Neither calculated nor measured, every value below is a machine-learned model's estimate of what the named method would find. Some random noise has been added.

When the W(110)/B-type pentoxide-type Nb2O5(111) interface with 9.9 F atoms per square nanometre (remark: not checked against measurements) is treated with ML-r2SCAN, the impurity-modified work of separation is about 0.2 J/m2.
In the case of the Pt2Si (ThH2 type)/SiGe(001) interface with substitutional Sb (remark: an idealized interface), the minimum segregation energy (interface minus semiconductor interior, at the most favourable site) from ML-r2SCAN is about 0.0 eV.
Evaluating the pair dissociation energy (energy needed to split the neutral pair into isolated neutral defects) for a complex of a single Pd interstitial and the H interstitial at nearest-neighbour separation in 3C-SiC with ML-HSE06 gives 2.78 eV.
For a system consisting of the Cu(111)/Nb-ended aluminium diboride-type NbB2(0001) junction incorporating Cr at an areal density of 13.4 nm^-2 (remark: not checked against measurements), the ML-r2SCAN interfacial work of separation is about 3.2 J/m2.
When a single Fe atom replacing Si adjacent to a single C interstitial in β-Si3N4 is treated with ML-HSE06, the neutral binding energy (referenced to the two isolated neutral defects, positive if pairing is favoured) is about 3.9 eV.
With exchange and correlation described by ML-HSE06, the defect-defect binding energy for an interstitial Au atom immediately neighbouring the P_Si substitutional defect in β-Si3N4 (remark: all defects neutral) is 2.9 eV.
The table lists the ML-HSE06 pair binding energy (energy of the isolated neutral defects minus that of the neutral pair) for Ca at a site normally held by La and the C_i defect side by side in La2O3 (P-3m1) as 1.5 eV.
For the defect in silicon made by adding an interstitial N atom to a complex of one vacancy and one S on adjoining lattice sites (remark: all defects neutral), the binding energy of the added interstitial expected from ML-HSE06 is 4.4 eV.
